Machine-learning estimates for known or invented materials:

Zn₃BeTe₄ [I4̄2m], Zn self-interstitial by ML-r2SCAN+rVV10 with HSE06 band edges (remark: further charges may be stable) → transition level ε(+/0) measured from the VBM 1.35 eV
Sr₅GeBi₂ [Pnma] by ML-r2SCAN+rVV10 → G-modulus 19.7 GPa
CdSnP₂ [I4̄2d], (Cd_Sn + Sn_Cd) defect complex, charge: 0 by ML-r²SCAN → swap energy ΔE_swap for two nearby atoms 0.95 eV
H₄GeO₄ [P2₁/c] by ML-r²SCAN → hole effective mass m_p* 10.4 m_0
LaSc₃Ge₄ [Pmma] by ML-r²SCAN → plasma frequency ω_p 2.73 eV
Ni₁₂Zn₉Sn₂Ge [Pmmm] by ML-r²SCAN → G-modulus 52 GPa
InSbO₄ [I4̄] by ML-r2SCAN+U → hole effective mass m_p* 7.6 m_0
V₆MnCo [P4/mmm] by ML-r²SCAN → G-modulus 76 GPa
Cd₅TeS₄(120) slab [I4̄] by ML-r2SCAN+rVV10 → VBM depth below vacuum 6.00 eV
La₃Ru₄(43̄1̄1) slab [R3̄] by ML-r²SCAN → surface energy per unit area 1.05 J/m²
β-Al1.25In0.5Ga0.25O3/β-Al0.5In0.25Ga1.25O3 on β-Al0.5In0.25Ga1.25O3(−201) by an ML model of a dielectric-dependent hybrid + spin-orbit coupling (remark: this method failed a lab check) → valence band offset ΔE_v (positive if lower in β-Al₀.₅In₀.₂₅Ga₁.₂₅O₃) -0.07 eV
In0.25Al0.75As/Al0.875Ga0.125As0.875P0.125 on GaAs(001) by ML-HSE06 + spin-orbit coupling (remark: this method failed a lab check) → conduction band offset ΔE_c (positive if lower in In₀.₂₅Al₀.₇₅As) -0.06 eV
Ca₄CrMo₃F₂₈ [Pna2₁] by ML-r2SCAN+U → K_0 24.0 GPa
BaAl₃Si [P4/mmm] by ML-r²SCAN → K_0 55 GPa
P63/m Ti3Se4(11-20) on I41/amd BaCu2O2(001) by ML-r2SCAN+rVV10 with HSE06 band edges (remark: this method failed a lab check) → n-type Schottky barrier height 1.20 eV
Li4NbO4 [I4/m], (001) surface by ML-r²SCAN → surface energy per unit area 0.60 J/m²
Cs₆GeAs₂Se₉ [C2] by ML-r2SCAN+rVV10 (remark: without LO-TO splitting) → highest-frequency Γ mode without LO–TO splitting 316 cm⁻¹
Ba₉Ca₃As₈ [Pca2₁] by ML-r²SCAN → static k value 19.9
CaSn3S12 [P-421m], F on S's site, in the growth that favours it most by ML-r2SCAN+rVV10 with HSE06 band edges (remark: further charges may be stable) → defect formation energy at mid-gap 1.13 eV
NiSi₄Al [I4/mcm] by ML-r²SCAN → plasma frequency ω_p 4.52 eV
CuAlSi2As4 [Pmn21], As and Cu on each other's sites, charge: 0 by ML-r²SCAN → swap energy ΔE_swap for two nearby atoms 2.31 eV
Li₂ZrW₃O₁₂ [P1] by ML-r²SCAN → average electron effective mass 3.1 m_0
Mn [P4₁32], W at infinite dilution by ML-r²SCAN → heat of solution with respect to the pure elemental solute 0.62 eV
SrZn2(BO3)2 [P212121] by ML-r²SCAN → K_0 83 GPa